* O3PbTi (C2/m, monoclinic): ML-r²SCAN elastic shear modulus 35 GPa